The numbers that follow are not calculations or measurements: all are machine-learned estimates of what the specified method would give. Some random noise has been added.

Density functional theory with estimated r2SCAN meta-GGA puts the dopant segregation energy for silica on SiGe₃(001) with a single Cu interstitial at the interface (remark: an idealized interface; a learned potential made the glass) at -1.0 eV.
The estimated r2SCAN meta-GGA result for the segregation energy of substitutional Se at the interface of Pt₃Sn on silicon(001) (remark: an idealized interface) is -2.08 eV.
In estimated r2SCAN meta-GGA, the relaxed adhesion energy (work per area to split the interface, minimized over which surface keeps the impurity) associated with the CuAu(101)/tantalum carbide (001) (rock salt structure) boundary decorated with S at 3.8 atoms per nm² (remark: not checked against measurements) is about 0.6 J m⁻².
At the estimated r2SCAN meta-GGA level, the relaxed work of adhesion for molybdenum(110)/Sr-ended strontium zirconate (101) (orthorhombic perovskite structure) with 1.0e15 atoms/cm² of Cl between film and substrate (remark: not checked against measurements) is 0.47 J m⁻².
If you need the binding energy (neutral defects, > 0 is attractive) for the Ge_W-Bi_W associate in 2H-WSe₂, estimated HSE06 hybrid DFT gives 0.7 eV.
The estimated HSE06 hybrid DFT value of the association energy (positive means attraction) for neutral defects for the Zr_{Ge}–B_{i} center in tetragonal GeO2 is 1.44 eV.
Estimated HSE06 hybrid DFT | a complex of an O interstitial and interstitial B in rutile TiO₂ | binding energy (positive if they attract) (between neutral defects) | about 2.4 eV
Estimated r2SCAN meta-GGA best-site segregation energy (interface minus semiconductor interior) for the platinum digermanide/germanium(111) interface with the Ga-on-Ge substitution (remark: an idealized interface): -0.26 eV.
In the case of aluminum(111) on hafnium oxide (101) (tetragonal zirconia structure) with 6.7e14 atoms/cm² of Ti trapped beneath the film (remark: not checked against measurements), the relaxed interfacial work of separation from estimated r2SCAN meta-GGA is 2.0 J m⁻².
Within estimated r2SCAN meta-GGA, the solute segregation energy (energy with the dopant at its preferred interface site less that with it in the semiconductor) for an interface between rhenium monosilicide (relaxed from COD 4124670) and SiGe(001) containing interstitial Cr (remark: an idealized interface) comes to -1.53 eV.
Going by estimated HSE06 hybrid DFT, the pair binding energy (neutral pair from neutral constituents, energy released on pairing) for F on O's site next to interstitial W in rutile GeO2 (P42/mnm) should be 0.1 eV.
The E_bind (neutral pair from neutral constituents, positive means attraction) that estimated HSE06 hybrid DFT assigns to the C–Cl complex (CGa–ClP) in zinc blende gallium monophosphide (F-43m) is 1.4 eV.
Estimated r2SCAN meta-GGA | one As atom in place of a host Ge atom in the interfacial region of molybdenum disilicide/germanium(111) (remark: an idealized interface) | segregation energy per dopant atom | -1.3 eV
